Estimated by a model fitted to DFT

At the estimated HSE06 level, Be on Si's site next to vanadium (V, which isn't a vacancy) on Si's site in zinc-blende SiGe in F-43m (an ordered alloy) shows a binding energy of the complex (neutral pair from neutral constituents, > 0 is attractive) of 0.79 eV. At the estimated r²SCAN level, Cd migration by the vacancy mechanism in W in Im-3m (bcc, on W's site, paired with a vacancy of W) shows a migration barrier of 2.09 eV. At the ML-r²SCAN level, diffusion of interstitial C in bixbyite scandia (neutral) shows a migration barrier of 2.22 eV. At the ML-estimated HSE06 level, a vacancy of O next to interstitial H in α-quartz SiO2 in P3221 (remark: shallow levels aren't counted) shows a transition level ε(1+/0) measured from the VBM of 5.48 eV. At the surrogate HSE06 level, a Cu interstitial defect complexed with Cl at a substitutional site in C (carbon) in Fd-3m (remark: shallow levels aren't counted) shows a transition level ε(0/1-) measured from the VBM of 4.17 eV. According to ML-predicted HSE06, a Lu dopant on a Hf site complexed with a Cu dopant on a Hf site in o-hafnia in Pca21 (remark: shallow levels aren't counted) has a transition level ε(2-/3-) measured down from the CBM of 4 eV. At the surrogate r²SCAN level, diffusion of the Te_{Ni}-V_{Ni} complex in Ni (nickel) shows a migration barrier of 1.39 eV. According to ML-estimated HSE06, a Pt dopant on a Si site complexed with a La dopant on a C site in β-silicon carbide has a binding energy of the complex (E_F = E_v + E_g/2, > 0 is attractive) of 2.56 eV.